# ML estimates for materials that may not exist (not calculations)

When Ce₂Al₄Ga₄CuNi in Cmm2, no. 35 is calculated with ML-DFT (r2SCAN), the resistivity at 300 K is 35.6 μΩ cm. When Ba₄Ga₃Ru₃Au₁₂ in R3̄c, no. 167 is calculated with ML-DFT (r2SCAN), the resistivity at 300 K is 95 μΩ cm.